Surrogate-model predictions

Calculations on F-43m InAs(110) on I-42d AgAlTe2(110) with ML-r2SCAN+rVV10 yield a work of separation of 1.08 J/m².
Calculations on a cubic Ti3AlN(100)/cubic PbS(100) junction with ML-r2SCAN+rVV10 (remark: this method failed a lab check: work of separation) yield a work of separation of 2.05 J/m².
With ML-r2SCAN+rVV10, we obtain for an orthorhombic Ru4Si3(001)/orthorhombic GeAsSe(001) junction (remark: this method failed a lab check: work of separation) a work of separation of 1.04 J/m².
With ML-r2SCAN+rVV10, we obtain for R-3c Ti2O3(0001) on P63mc PbI2(0001) (remark: this method failed a lab check: work of separation) a work of separation of 0.2 J/m².
Calculations on a cubic CoGa(110)/monoclinic SrBi2O4(100) junction with ML-r2SCAN+rVV10 (remark: this method failed a lab check: work of separation) yield a work of separation of 0.43 J/m².
With ML-r2SCAN+rVV10, we obtain for a monoclinic Ni5Ge3(110)/hexagonal Tl(10-11) junction a work of separation of 1.69 J/m².
With ML-r2SCAN+rVV10, we obtain for P-3m1 PtTe2(0001) on P42/nmc ZrO2(101) (remark: this method failed a lab check: work of separation) a work of separation of 0.39 J/m².
With ML-r2SCAN+rVV10, we obtain for the Mg(0001)/antifluorite-structured Na2O(111) interface (remark: this method failed a lab check: a work of adhesion's change between two substrates) a work of separation of 0.28 J/m².
Calculations on a cubic ScAl3(100)/tetragonal TaRu(110) junction with ML-r2SCAN+rVV10 yield a work of separation of 3.93 J/m².
Calculations on an orthorhombic BiTaO4(110)/hexagonal BaAgSb(10-12) junction with ML-r2SCAN+rVV10 yield a work of separation of 1.38 J/m².
With ML-r2SCAN+rVV10, we obtain for a hexagonal LaGa2(0001)/cubic V(110) junction a work of separation of 3.69 J/m².
Calculations on the Mg(0001)/ζ-Fe2N-structured V2C(111) interface with ML-r2SCAN+rVV10 (remark: this method has passed no lab check, and failed one on pairs that react) yield a work of separation of 2.38 J/m².